Estimated by a model fitted to DFT

Crystal; Space group; System; Theory; Remark; Result
wurtzite GaN; P63mc; 1NN complex of La at a site normally held by Ga with the Fe interstitial; estimated HSE06; shallow levels aren't counted; E_C − ε(+2/+1) 2.19 eV
w-AlN; -; Ti at an Al site beside an In_Al substitution; surrogate HSE06; shallow levels aren't counted; ε(0/-1) − E_V 4.9 eV